Surrogate-model predictions

formula  symmetry  case  method  remark  result
α-alumina  -  La–Re complex (La_Al–Re_Al)  estimated DFT-HSE06  shallow levels aren't counted  (+4/+3) CTL above the VBM 0.84 eV
SiC  P63mc  S migration by the interstitial mechanism, 4H, charge -2  ML-DFT-r2SCAN  -  migration barrier 1.64 eV
monoclinic zirconia  -  Na_i migration, singly positive  ML-DFT-r2SCAN  -  migration barrier 2.32 eV
monoclinic hafnium oxide  -  S–Y complex (S_O–Y_Hf)  ML-estimated DFT-HSE06  -  pairing energy (energy released on pairing) for S_O^-1 + Y_Hf^-1 ⇌ (S_O-Y_Hf)^-2 0.11 eV
sinoite (disilicon dinitride oxide)  -  As–Cl complex (As_O–Cl_O)  ML-estimated DFT-HSE06  shallow levels aren't counted  (+1/0) CTL above the VBM 2.18 eV
anatase titanium dioxide  -  Cr_i migration, singly positive  surrogate DFT-HSE06  -  migration barrier 1 eV
wurtzite gallium nitride  #186  F–I complex (F_N–I_N)  estimated DFT-HSE06  -  pairing energy (energy released on pairing) for F_N^+2 + I_N^+2 ⇌ (F_N-I_N)^+4 -1.29 eV
BeO  P63mc  Sb migration by the interstitial mechanism, wurtzite, charge +5  ML-predicted DFT-r2SCAN  -  migration barrier 3.97 eV
zinc-blende ZnSe  -  diffusion of Se-site Br via Se vacancies, triply positive  ML-DFT-r2SCAN  -  migration barrier 1.52 eV
β-silicon nitride  #176  Y–Zr complex (Y_Si–Zr_Si)  ML-estimated DFT-HSE06  shallow levels aren't counted  (+1/0) CTL above the VBM 0.32 eV
ceria (CeO2)  -  Al–vacancy complex (Al_Ce–Vac_Ce)  ML-predicted DFT-HSE06  shallow levels aren't counted  (-1/-3) CTL above the VBM 1.46 eV
zircon-type hafnium silicate  -  C–K complex (C_Si–K_i)  ML-predicted DFT-HSE06  -  pairing energy (energy released on pairing) for neutral defects 2.18 eV
zinc-blende GaP  F-43m  F on P's site next to a vacancy of P  ML-DFT-HSE06  shallow levels aren't counted  (0/-1) CTL above the VBM 1.39 eV
ordered crystalline IGZO  -  As_i migration, net charge +5  ML-estimated DFT-r2SCAN  -  migration barrier 2.04 eV
GeO2  P3121  Mo migration by the interstitial mechanism, α-quartz, charge +4  surrogate DFT-r2SCAN  -  migration barrier 1.43 eV
zinc-blende boron arsenide  -  Li–Te complex (Li_B–Te_As)  ML-predicted DFT-HSE06  shallow levels aren't counted  (0/-1) CTL above the VBM 0.49 eV